Surrogate-model predictions (not simulated directly)

With ML-r2SCAN with HSE06 band edges, we obtain for interstitial Mn (Mn_i) in Ca2Mn3O8 [P63mc, no. 186] (growth conditions giving the lowest defect formation energy) (remark: further charges may be stable) an E_form (EF at midgap) of 0.60 eV.
With an ML model of the study of a defect (r2SCAN, against HSE06's band edges), we obtain for La substituting for Ag (LaAg) in AgSbO3 [R-3c, no. 167] (remark: further charges may be stable) an E_form (mid-gap Fermi level, growth conditions favoring the defect) of 0.08 eV.